# Estimates from a network trained on simulations for materials that may not exist (not simulated directly)

| compound | space group | functional | shear modulus [GPa] |
|---|---|---|---|
| SrSc<sub>2</sub>TiS<sub>6</sub> | Cmcm | ML-DFT-r2SCAN | 30.8 |
| Nb15O37 | Fmmm | ML-DFT-r2SCAN | 70 |
| Ba<sub>5</sub>Sn<sub>3</sub>F | I4/mcm | ML-DFT-r2SCAN | 16.2 |
| Y4Pd3Sn | Pmm2 | ML-r2SCAN+rVV10 | 27.0 |
| In4TaF9 | P-43m | ML-r2SCAN+rVV10 | 6.3 |
| Rb<sub>8</sub>NdEr<sub>7</sub>Ge<sub>16</sub>O<sub>48</sub> | C2 | ML-r2SCAN+rVV10 | 38.4 |
| Ca<sub>3</sub>Zr<sub>3</sub>CoSb<sub>2</sub> | P1 | ML-DFT-r2SCAN | 36.0 |
| La<sub>3</sub>ZnCr<sub>2</sub>Ga<sub>2</sub>Pd<sub>7</sub> | P4/mmm | ML-DFT-r2SCAN | 29.6 |
| Ba5ZrN4F2 | Amm2 | ML-DFT-r2SCAN | 19.0 |
| La<sub>12</sub>Ni<sub>6</sub>Zn | Im-3 | ML-DFT-r2SCAN | 12.2 |
| MnRhSc<sub>2</sub> | I4/mmm | ML-DFT-PBEsol | 50 |
| Sm<sub>6</sub>C<sub>2</sub>AsS<sub>3</sub> | C2/m | ML-DFT-r2SCAN | 65 |